These calculated values have been blurred a little, so none is exact.

Based on approximate HSE06+SOC, the conduction band offset ΔE_c (positive if lower in GaSb) for the GaSb/In0.5625Al0.4375As0.8125Sb0.1875 interface grown on GaSb(001) is estimated at about -0.34 eV.
In this work, the impurity segregation energy from the bulk for the Si/amorphous Ti0.50Si0.50 interface (sample 17) with As in place of Si at site 4 of layer 2 (neighboring atoms: 3 Ti and 3 Si) at the approximate r2SCAN (VASP, relaxed) level is about -0.84 eV.
With the approximate DFT-r2SCAN functional, the highest saddle-point energy for solute jumps for Zr migration by the vacancy mechanism in TaC (Fm-3m, rock-salt, on Ta's site, paired with a vacancy of Ta) works out to 5.0 eV.
The approximate DFT-r2SCAN result for the donor level (0/1+) above E_v of O vacancy in wurtzite BeO (P63mc) is 2.94 eV.
Result for a bilayer with In2Se3-tet on top of In2Se3-oct (remark: unreliable, as it has next to no gap; this method failed a lab check: barrier for holes), approximate r2SCAN+rVV10 with HSE06 band edges level, valence band offset ΔE_v (positive if lower in In2Se3-tet): -1.49 eV.
In the approximate DFT-HSE06 description of Zr on Hf's site next to Zr on Hf's site in monoclinic HfO2 (P21/c), the acceptor level (1-/0) below E_c is 0.40 eV.
Approximate DFT-HSE06 puts the barrier to long-range migration in three dimensions for Pt migration by the interstitial mechanism in BeO (P63mc, wurtzite, charge +2) at about 1.43 eV.
Within approximate r2SCAN with hybrid band edges, the valence band offset ΔE_v (positive if lower in Hf0.8Ba0.2O1.8) for InP with an a-Hf0.8Ba0.2O1.8 overlayer (remark: a learned potential made the glass; this method failed its lab check) comes to 2.07 eV.
In this work, the Gibbs free energy of grain boundary segregation for In solute in Ta at 450 K at the approximate DFT-r2SCAN level is -0.5 eV.
The approximate r2SCAN+rVV10 with HSE06 band edges number for the n-type Schottky barrier height of InSe (0001) (P6_3/mmc) contacted by Hf5Ge3 (0001) (remark: this method failed a lab check: a barrier's change between two metals on one substrate) is about 0.36 eV.
The E_b (> 0 is attractive) for Fermi level at the conduction band minimum for S(O)-Sc(Hf) in monoclinic HfO2 (remark: a level of S_O–Sc_Hf may be missing), according to approximate DFT-HSE06, is about 0.24 eV.
Approximate r2SCAN+rVV10 with HSE06 band edges puts the conduction band offset ΔE_c (positive if lower in ZrSe3) for a bilayer with In2Se3-oct on top of ZrSe3 (remark: unreliable, as it has next to no gap) at -0.96 eV.
Here the E_b (> 0 is attractive) for neutral pair from neutral constituents for Al(Hf)-N(O) in baddeleyite-type HfO2 is given by approximate DFT-HSE06 as about 1.98 eV.
